Estimates, from a fitted model

Columns: ML-estimated volume per atom [Å³]; ML-estimated characteristic Debye temperature [K]
Ba7Ti8Pb3O26: 13.35 370
TlB(CSb)4: 22.0 182
Sc0.94Zr0.06F3.1: 16.12 463
CeBiPd2: 21.7 169
NdAuP: 21.1 263
KGeSbS5: 26.1 212
PClNF: 19.10 195
RbSbBr6: 34.9 111
HoPdPb: 22.1 211
CLi2Zn: 11.31 556
GaSn2: 24.5 201
Ca3Zn22: 16.71 363
AgAu2SO3F5: 14.94 170
Ba2PrV2FeO10: 14.69 364
CSe2Cl9: 27.3 147
K3Fe5H10Cl3 (Cmcm): 14.31 285